BeGeLi$_2$Se$_4$ (I$\bar{4}$) was studied in ML-r²SCAN, quasi-harmonic to first order, where its direction-averaged linear expansion coefficient α$_L$(300 K) computed with the r2SCAN functional equals 11 10⁻⁶/K. Within ML-r²SCAN, quasi-harmonic to first order, Gd$_2$NaTe$_3$ (Immm) is found to have a direction-averaged linear expansion coefficient α$_L$(300 K) computed with the r2SCAN functional of 16 10⁻⁶/K.